compound  space group  system  functional  remark  result
Rb4HCl2F  P21, no. 4  -  ML-r2SCAN+rVV10  -  E_form -1.9 eV/atom
HfAu3Ir4Sn4  P-43m, no. 215  -  ML-r²SCAN  -  B0 159 GPa
Cr4Ir11  P-1, no. 2  Ir/Cr site exchange, charge: 0  ML-r²SCAN  -  defect formation energy E_form of a closely spaced antisite pair 0.4 eV
Pd24Al7Sb  Imm2  (001) surface  ML-r²SCAN  -  γ_surf 1.5 J m⁻²
MgZn2Te3  Cc, no. 9  -  ML-HSEsol  -  total (electronic + ionic) dielectric constant 9
Hg2VN3  Cmc21, no. 36  missing N atom (Va_N)  ML-HSE06  further charges may be stable  acceptor ionization energy (0/1-) 1.2 eV
U2Ag2Bi2I9Br3  P1, no. 1  -  ML-r2SCAN+U  -  me* 1.3 m₀
Fd-3m ZnAl2S4(110) on Pnnm CaCl2(110)  -  -  ML-r2SCAN+rVV10 with HSE06 band edges  -  valence band discontinuity ΔEv (positive if higher in ZnAl2S4) 1.7 eV
SrGdZr2O6  Pmn21, no. 31  (010) face  ML-r²SCAN  -  vacuum work function 2.8 eV
Mg20Ga11Ge37Te32 glass (at.%)  -  -  ML-r2SCAN+D3  a learned potential made the glass  ΔE_form -0.3 eV/atom
Ti3SnO8  Immm, no. 71  neutral missing O atom (v_O), O-rich limit  ML-r²SCAN  -  defect formation energy 4.0 eV
Ti4NbIn3  I4/mmm, no. 139  -  ML-r²SCAN  -  predicted band gap 0.0 eV
Sc2HfTiC4  P2/m, no. 10  -  ML-r²SCAN  -  plasma frequency 5.0 eV
Hf2TiS6  P-3m1, no. 164  -  ML-r2SCAN+rVV10  -  B0 39 GPa
amorphous Al79Sr21 oxide  -  -  ML-r2SCAN+rVV10  a learned potential made the glass  mass density ρm 3.4 g/cm3
Ni3PdPt2O9  P-3, no. 147  -  ML-r2SCAN+U  without LO-TO splitting  ω_max(Γ) 657 cm⁻¹
SrCd3(CO3)4  R32  -  ML-r²SCAN  -  E_form -1.7 eV/atom
Li dissolved in Ru at 750 K  -  -  ML-r²SCAN  -  grain-boundary segregation free energy ΔG_seg -0.5 eV
In(001)–MoSe2 monolayer interface  -  -  ML-r2SCAN+rVV10 with HSE06 band edges  this method failed a lab check  Schottky barrier to the conduction band 0.5 eV
ZrN deposited on ZnO(000-1)  -  -  ML-r2SCAN with HSE06 band edges  this method failed a lab check  Schottky barrier to the conduction band 0.0 eV
La2Sc3In3Bi4O3  P2221, no. 17  -  ML-r²SCAN  -  elastic shear modulus 27 GPa
Ga12Ge36Se52 glass (at.%)  -  -  an ML model of a learned potential  -  ρ_mass 4.7 g/cm3
Pm-3m PrCd(100) on Fm-3m CaF2(111)  -  -  ML-r2SCAN+rVV10 with HSE06 band edges  this method failed a lab check; 4f levels left out  Schottky barrier to the conduction band 1.5 eV
Ge17Si49Se34 glass (at.%)  -  -  ML-r2SCAN with HSE06's shift  a learned potential made the glass; this method failed a lab check  predicted Tauc gap 1.3 eV